Machine-learning estimates for materials that may not exist (not simulated directly):

We ran ML-r²SCAN with HSE06 band edges on the Nb<sub>3</sub>Ga/InGaP<sub>2</sub>(110) interface (remark: this method failed a lab check) and found that its electron barrier is 0.77 eV.

We ran ML-r²SCAN with HSE06 band edges on the Au/CdZnTe<sub>2</sub>(001) interface (remark: this method failed a lab check) and found that its electron barrier is 0.72 eV.

When the HfIr<sub>3</sub>/GaAs(110) interface is calculated with ML-r²SCAN with HSE06 band edges (remark: this method failed a lab check), the electron barrier is 0.52 eV.

We ran ML-r²SCAN with HSE06 band edges on YAu on Si(110), with segregated Te (remark: this method failed a lab check) and found that its electron barrier is 0.34 eV.